Estimated by a model fitted to DFT

| Formula | Method | Remark | Interfacial work of separation [J m⁻²] |
|---|---|---|---|
| Ru(0001) on K2PdCl4(100) | ML-r²SCAN+rVV10 | this method failed a lab check: work of separation | 0.7 |
| ZrSi2(001) on PrPt2(110) | ML-r²SCAN+rVV10 | - | 3.3 |
| LaZn(111) on Ir(111) | ML-r²SCAN+rVV10 | - | 3.6 |
| F-43m CdTe(110) on R-3m CsICl2(10-11) | ML-r²SCAN+rVV10 | - | 0.4 |
| TiSi2(001) (Cmcm) on InGaO3(10-12) | ML-r²SCAN+rVV10 | this method failed a lab check: work of separation | 2.1 |
| ZrH2(101) on Ti5Te4(110) | ML-r²SCAN+rVV10 | - | 1.1 |
| SrZnO2(001) on YOF(0001) | ML-r²SCAN+rVV10 | - | 1.5 |
| RbSmS2(0001) on CaBr2(100) | ML-r²SCAN+rVV10 | - | 0.2 |
| perovskite CaSnO3(100) on Ca3WO6(010) | ML-r²SCAN+rVV10 | - | 3 |
| Immm Nb3B4(001) on 4H SiC(10-10) | ML-r²SCAN+rVV10 | this method failed a lab check: work of separation | 4.5 |
| Mo3Te4(11-20) on YGe(001) | ML-r²SCAN+rVV10 | - | 1 |
| TiRu(100) on Zr(10-11) | ML-r²SCAN+rVV10 | - | 5.5 |
| IrSi(011) on ZrB2(11-20) | ML-r²SCAN+rVV10 | - | 4.7 |
| SrMnO3(110) on CaF2(110) | ML-r²SCAN+rVV10 | - | 1 |
| P6/mmm NbAu2(11-20) on Fm-3m Fe3Al(100) | ML-r²SCAN+rVV10 | - | 3.8 |
| Ba3Nb2O8(0001) on SnSe(010) (Cmcm) | ML-r²SCAN+rVV10 | - | 0.3 |
| C2/m TiO(201) on P4/mmm Sr2Nb5O9(001) | ML-r²SCAN+rVV10 | - | 1.9 |
| Nb2C(100) on Rh(100) | ML-r²SCAN+rVV10 | - | 4.5 |
| TiW(100) [bcc (100)] on TiO2(100) (P4_2/mnm) | ML-r²SCAN+rVV10 | this method failed a lab check: work of separation | 2.5 |
| Ce(001) on TaN-ended TaN(0001) (ε-TaN structure) | ML-r²SCAN+rVV10 | this method has passed no lab check, and failed one on pairs that react | 4 |
| LaCu2(10-11) on Ni(110) | ML-r²SCAN+rVV10 | - | 3.5 |
| Pm-3m HoRh(100) on Pnma BaSi2O5(100) | ML-r²SCAN+rVV10 | this method failed a lab check: work of separation | 0.8 |
| ZrSi(010) on DyCl3(001) | ML-r²SCAN+rVV10 | this method failed a lab check: work of separation | 0.3 |
| TaS2(0001) on ThRh3(111) | ML-r²SCAN+rVV10 | - | 2.4 |
| Ti5Si4(001) on YPtSb(100) | ML-r²SCAN+rVV10 | this method failed a lab check: work of separation | 2.8 |
| NiGe(001) on Sb2Te(0001) | ML-r²SCAN+rVV10 | - | 0.9 |
| IrO2(101) on cubic GaN(110) | ML-r²SCAN+rVV10 | this method failed a lab check: work of separation | 2.5 |
| Ag(100) on PaAs(100) | ML-r²SCAN+rVV10 | - | 1.8 |
| Ba3SnO(110) on ZrTe3(10-1) | ML-r²SCAN+rVV10 | - | 1.1 |
| Fm-3m Rh2P(111) on R-3m Bi(01-12) | ML-r²SCAN+rVV10 | - | 1.8 |
| MnAs(10-10) on PtGe2(110) | ML-r²SCAN+rVV10 | - | 1.3 |
| PbTe(100) on FeSi(110) | ML-r²SCAN+rVV10 | - | 1.1 |